Estimates, from a fitted model

In monoclinic P0.75V0.25O2 (P2_1/c) the ML-estimated highest phonon frequency is 1286 cm-1 at room temperature.
Product: RbBrF2
ML-estimated highest optical mode frequency: 398 cm⁻¹
potassium hexachloroniobate(V) is characterized by an ML-estimated highest zone-centre phonon frequency of 336 wavenumbers.
Correction: the ML-estimated highest phonon frequency of CaIr2O6 is 670 cm⁻¹.
The room-temperature ML-estimated highest optical mode frequency of Be3CrSBr7 is 697 cm⁻¹.
So the ML-estimated highest phonon frequency of Cu4Se3 is 251 cm⁻¹.
props['Rb8Li2Zr3Br22']['ML-estimated highest phonon frequency'] = '250 cm⁻¹'